# Neural-network predictions for materials that may not exist (not simulated directly)

With an ML model of the study of a defect (r2SCAN, against HSE06's band edges), we obtain for Zn$_{\mathrm{i}}$ in hexagonal Ca$_{2}$Ti$_{3}$O$_{8}$ [P6$_{3}$mc] (remark: further charges may be stable) a formation energy of the defect with the Fermi level at mid-gap, under growth conditions that favour it of -1.6 eV. Calculations on H$_{\mathrm{i}}$ in rhombohedral Ba$_{3}$Ge$_{2}$Te$_{6}$ [R$\bar{3}$c] with an ML model of the study of a defect (r2SCAN, against HSE06's band edges) (remark: further charges may be stable) yield a formation energy of the defect with the Fermi level at mid-gap, under growth conditions that favour it of 1.5 eV. Calculations on F$_{\mathrm{S}}$ in orthorhombic AgHg$_{2}$BS$_{4}$ [Pmn2$_{1}$] with an ML model of the study of a defect (r2SCAN, against HSE06's band edges) (remark: further charges may be stable) yield a formation energy of the defect with the Fermi level at mid-gap, under growth conditions that favour it of 0.5 eV. Calculations on B$_{\mathrm{i}}$ in monoclinic Hf$_{2}$RhIrAs$_{2}$ [Pm] (at the allowed chemical potentials that minimize its formation energy) with ML-r2SCAN with HSE06 band edges (remark: further charges may be stable) yield a formation energy with the Fermi level at midgap of 3.6 eV. With an ML model of the study of a defect (r2SCAN+rVV10, against HSE06's band edges), we obtain for interstitial H in Cs2SeS [P21/c] (remark: further charges may be stable) a formation energy of the defect with the Fermi level at mid-gap, under growth conditions that favour it of 0.8 eV. With an ML model of the study of a defect (r2SCAN, against HSE06's band edges), we obtain for Y$_{\mathrm{In}}$ in rhombohedral In$_{6}$MoO$_{12}$ [R$\bar{3}$] (remark: further charges may be stable) a formation energy of the defect with the Fermi level at mid-gap, under growth conditions that favour it of 0.4 eV. Calculations on Pd on Al's site in AlN [F-43m] (in the growth that favours it most) with ML-r2SCAN with HSE06 band edges (remark: further charges may be stable) yield a formation energy with the Fermi level at midgap of 6.0 eV. With ML-r2SCAN with HSE06 band edges, we obtain for Ag$_{\mathrm{Cd}}$ in tetragonal Cd$_{2}$OSe [I$\bar{4}$2d] (at the allowed chemical potentials that minimize its formation energy) (remark: further charges may be stable) a formation energy with the Fermi level at midgap of 1.3 eV.